Rough figures, taken from calculations and perturbed at random.

If you need the shift of the electron barrier for B for Si in plane 5 (site 1, with 4 Si as neighbours) at a contact of amorphous Ti0.50Si0.50 on Si, sample 1, approximate r2SCAN (VASP, relaxed) gives 0.82 eV.
Approximate r2SCAN (Ansatz, on VASP's structure) | the P-for-Si substitution at plane 4, site 2 (4-fold coordinated by Si) in a-Co$_{0.50}$Si$_{0.50}$-on-Si contact sample 2 | shift of the electron barrier | about -0.79 eV
Here the shift of the electron barrier for a-Ti$_{0.62}$(Si,Ge)0.38/Si$_{0.5}$Ge$_{0.5}$ contact sample #2 with Si-site As (plane 2, site #3, neighbors 1 × Ti, 2 × Ge, 2 × Si) is given by approximate r2SCAN (Ansatz, on VASP's structure) as about -0.2 eV.
At the approximate r2SCAN (Ansatz, unrelaxed) level, the shift of the electron barrier for P-doped a-Ti$_{0.50}$(Si,Ge)0.50/Si$_{0.5}$Ge$_{0.5}$ contact sample 15 (dopant on Si site 1, plane 1, coordination: 3 Ge + 1 Si) is about -0.45 eV.
At the approximate HSE06 with spin–orbit coupling level, the shift of the electron barrier for P for Si in plane 4 (site 1, with 4 Si as neighbours) at a contact of amorphous Ni0.50(Si,Ge)0.50 on Si0.5Ge0.5, sample 3 is -0.61 eV.
The predicted shift of the electron barrier for the B-for-Ge substitution in the amorphous layer of the Ti$_{0.50}$(Si,Ge)0.50/Si$_{0.5}$Ge$_{0.5}$ junction (wide sample 9, site 5, local environment: 2 Ti, 2 Ge, 2 Si), using approximate r2SCAN (VASP, relaxed, force limit: 0.01), is 0.0 eV.
With exchange and correlation described by approximate r2SCAN (Ansatz, on VASP's structure, k points: 4), the shift of the electron barrier for As in a void of the film (site 1, with 1 Ti, 3 Ge and 4 Si as neighbours) at a contact of amorphous Ti0.50(Si,Ge)0.50 on Si0.5Ge0.5, sample 14 is 0.0 eV.
The approximate r2SCAN (Ansatz, unrelaxed, k points: 4) number for the shift of the electron barrier of a-Ti$_{0.50}$(Si,Ge)0.50/Si$_{0.5}$Ge$_{0.5}$ (contact sample 1, dopant: B on Ge, plane 3, site 3, NN: 2 Ge, 2 Si) is 0.7 eV.
For the a-Ti$_{0.50}$Si$_{0.50}$/Si contact with Si-site Se in the film (wide sample #4, site #1, neighbors 2 × Ti, 4 × Si), approximate HSE06 with spin–orbit coupling gives the shift of the electron barrier as 0.1 eV.
We report the approximate r2SCAN (VASP, unrelaxed) shift of the electron barrier for the S-for-Si substitution at plane 2, site 1 (4-fold coordinated by Si) in a-Ti$_{0.50}$Si$_{0.50}$-on-Si contact sample 14 as -0.43 eV.
System: S_Ge at the a-Ti$_{0.50}$(Si,Ge)0.50/Si$_{0.5}$Ge$_{0.5}$ contact (plane 5, site 8, 1 Ge + 3 Si neighbours, wide sample 3); functional: approximate r2SCAN (Ansatz, on VASP's structure); shift of the electron barrier: -0.44 eV.
